Within ML-r2SCAN+rVV10, the cubic Mg₃CuSe₄(110) surface (P-43m, #215) is found to have a surface formation energy of 0.58 J m-2. Within ML-r2SCAN+rVV10, bilayer Cd₂As (remark: this method failed a lab check) is found to have a work of separation of 0.399 J m-2. Within ML-r2SCAN+U+rVV10, orthorhombic RbWBr₆ (C222₁, #20) is found to have an effective mass of holes of 3.5 m_0. the monoclinic Ga₃IO₈(10-1) surface (P2/m, #10) (from the bulk band edges) was studied in ML-HSE06, where its ionisation energy equals 9.14 eV. Within ML-HSE06 + SOC, the GaP–Ga₀.₃₇₅In₀.₆₂₅As heterointerface (substrate: InP(110)) (remark: this method failed a lab check) is found to have a conduction band offset (In₀.₆₂₅Ga₀.₃₇₅As relative to GaP) of -0.28 eV. Within ML-r2SCAN+rVV10, melt-quenched amorphous Si₂₉C₄₂H₂₉ (mass density 2.516 g cm⁻³) (remark: a learned potential made the glass) is found to have a formation energy per atom of 0.07 eV atom⁻¹. orthorhombic CaSr₂PdO₅ (Immm, #71) was studied in ML-HSE06, where its high-frequency dielectric constant equals 5.05. orthorhombic NiB₃ (Amm2, #38) was studied in ML-r²SCAN, where its shear modulus G equals 132 GPa.